Approximate values from a learned model for materials that may not exist:

When the (130) surface plane of Ti4SiN2 (Cmcm) is calculated with ML-RPBE, the *OH adsorption energy ΔE from RPBE is -1.90 eV.

When TiO2(101) [I4_1/amd] grown on RuSi(110) [P2_13] is calculated with ML-r2SCAN+rVV10 with HSE06 band edges, the valence-band offset (film minus the substrate) is -3.10 eV.

We ran ML-DFT-r2SCAN on Al-Si-Bi-O glass (cation ratio Al:Si:Bi = 55:37:8) (remark: a learned potential made the glass) and found that its static relative permittivity is 7.25.

When InPSe3F6 (C2/m) is calculated with ML-r2SCAN+rVV10, the hole effective mass m_p* is 2.14 mₑ.

When amorphous Hf61Y20Al19 oxide is calculated with ML-DFT-r2SCAN (remark: a learned potential made the glass), the static relative permittivity is 17.4.

When Li3LuP2 (P-3m1) is calculated with ML-DFT-r2SCAN, the optical dielectric constant calculated with r2SCAN is 9.7.

We ran ML-r2SCAN+rVV10 on Nb(NO3)(SeO3) (C2/c) and found that its shear modulus μ is 20.1 GPa.

When the (101) surface plane of SmInO4 (I4_1/amd) is calculated with an ML model of the study of adsorption in HSE06 (starting from r2SCAN's structures), the E_ads(O) from HSE06 is 3.24 eV.